Estimated by a model fitted to DFT

formula & symmetry & system & theory & remark & trap level E_t − E_v (0/-) [eV] \\
\hline
monoclinic HfO2 & P21/c & interstitial Cu next to interstitial vanadium (V, which isn't a vacancy) & ML-estimated HSE06 & shallow levels aren't counted & 4.93 \\